Within ML-r2SCAN meta-GGA, Na₆Y₄O₁₀·4H₂O (P1̄, No. 2) (remark: without LO-TO splitting) is found to have an ω_max(Γ) of 3775 cm⁻¹.
Within ML-r2SCAN meta-GGA, CaInIrO₆ (P3̄1c, No. 163) (remark: without LO-TO splitting) is found to have an ω_max(Γ) of 702 cm⁻¹.
Within ML-r2SCAN+U, BaBi₆Mg₂O₁₈Sn₃ (Cm, No. 8) (remark: without LO-TO splitting) is found to have an ω_max(Γ) of 689 cm⁻¹.
Fe₂N₇SbSrTa₂ (P1̄, No. 2) was studied in ML-r2SCAN meta-GGA (remark: without LO-TO splitting), where its ω_max(Γ) equals 876 cm⁻¹.
Within ML-r2SCAN+rVV10, Ba8Sc6As7Se6 (P4/mmm) (remark: without LO-TO splitting) is found to have an ω_max(Γ) of 311 cm⁻¹.
FeGeVO6 (P42nm) was studied in ML-r2SCAN+U (remark: without LO-TO splitting), where its ω_max(Γ) equals 813 cm⁻¹.
beryllium selenide (P4₂/mnm, No. 136) was studied in ML-r2SCAN meta-GGA (remark: without LO-TO splitting), where its ω_max(Γ) equals 591 cm⁻¹.
BaSn (Cmcm) was studied in ML-r2SCAN meta-GGA (remark: without LO-TO splitting), where its ω_max(Γ) equals 137 cm⁻¹.
RbSmTe₂ (R3̄m, No. 166) was studied in ML-r2SCAN+rVV10 (remark: without LO-TO splitting), where its ω_max(Γ) equals 146 cm⁻¹.
Cu₂InS₃ (C2/m, No. 12) was studied in ML-r2SCAN meta-GGA (remark: without LO-TO splitting), where its ω_max(Γ) equals 341 cm⁻¹.
F₆RuSi (P1̄, No. 2) was studied in ML-r2SCAN+U (remark: without LO-TO splitting), where its ω_max(Γ) equals 774 cm⁻¹.
potassium tetrathioantimonate (R3c, No. 161) was studied in ML-HSEsol (remark: without LO-TO splitting), where its ω_max(Γ) equals 396 cm⁻¹.
Ag₂Ba (P6/mmm, No. 191) was studied in ML-r2SCAN meta-GGA (remark: without LO-TO splitting), where its ω_max(Γ) equals 125 cm⁻¹.
CdHfN₂ (I4̄2d, No. 122) was studied in ML-r2SCAN meta-GGA (remark: without LO-TO splitting), where its ω_max(Γ) equals 761 cm⁻¹.
Within ML-r2SCAN+U, orthorhombic CuO₂Sr (remark: without LO-TO splitting) is found to have an ω_max(Γ) of 580 cm⁻¹.
Within ML-r2SCAN+rVV10, PrSeCl (P4/nmm) (remark: without LO-TO splitting) is found to have an ω_max(Γ) of 234 cm⁻¹.
Within ML-r2SCAN meta-GGA, CsO₄SbZn (I4̄, No. 82) (remark: without LO-TO splitting) is found to have an ω_max(Γ) of 770 cm⁻¹.
Within ML-r2SCAN meta-GGA, GaPtSi₂ (P1̄, No. 2) (remark: without LO-TO splitting) is found to have an ω_max(Γ) of 419 cm⁻¹.
MoO₆Sc₂ (C2/c, No. 15) was studied in ML-r2SCAN meta-GGA (remark: without LO-TO splitting), where its ω_max(Γ) equals 879 cm⁻¹.
As₁₂O₂₀Ti (I23, No. 197) was studied in ML-r2SCAN meta-GGA (remark: without LO-TO splitting), where its ω_max(Γ) equals 837 cm⁻¹.
Within ML-r2SCAN+U, CaCo₂O₄ (Fmmm, No. 69) (remark: without LO-TO splitting) is found to have an ω_max(Γ) of 682 cm⁻¹.
Na3CrN3 (Cmc21) was studied in ML-r2SCAN meta-GGA (remark: without LO-TO splitting), where its ω_max(Γ) equals 952 cm⁻¹.
Within ML-r2SCAN meta-GGA, Al₁₂Hg (Im3̄, No. 204) (remark: without LO-TO splitting) is found to have an ω_max(Γ) of 340 cm⁻¹.
Within ML-r2SCAN+rVV10, Cl₄CsCuFr (Cmce, No. 64) (remark: without LO-TO splitting) is found to have an ω_max(Γ) of 303 cm⁻¹.
Within ML-r2SCAN meta-GGA, AgO₆TaTe (P3̄1c, No. 163) (remark: without LO-TO splitting) is found to have an ω_max(Γ) of 723 cm⁻¹.
Cs4MgZnTe4 (Ibam) was studied in ML-r2SCAN+rVV10 (remark: without LO-TO splitting), where its ω_max(Γ) equals 258 cm⁻¹.
Within ML-r2SCAN+U, BCdF₅ (C2/c, No. 15) (remark: without LO-TO splitting) is found to have an ω_max(Γ) of 1117 cm⁻¹.
TmGaO3 (P21212) was studied in ML-HSE06 hybrid DFT (remark: without LO-TO splitting), where its ω_max(Γ) equals 708 cm⁻¹.
Within ML-r2SCAN+rVV10, Cs6Cd3AuI11 (Cc) (remark: without LO-TO splitting) is found to have an ω_max(Γ) of 165 cm⁻¹.
SrMoF5 (C2/c) was studied in ML-r2SCAN+U (remark: without LO-TO splitting), where its ω_max(Γ) equals 572 cm⁻¹.
Within ML-r2SCAN meta-GGA, B₂CaSe₆ (Cmce, No. 64) (remark: without LO-TO splitting) is found to have an ω_max(Γ) of 656 cm⁻¹.
Within ML-r2SCAN+rVV10, RbTbTe2 (R-3m) (remark: without LO-TO splitting) is found to have an ω_max(Γ) of 148 cm⁻¹.